Machine-learning estimates, not calculations

polar orthorhombic HfO2, Ta on the Hf sublattice directly beside a single Se atom replacing O by ML-predicted HSE06 (remark: shallow levels aren't counted) -> transition level for +5/+3 relative to the VBM 0.9 eV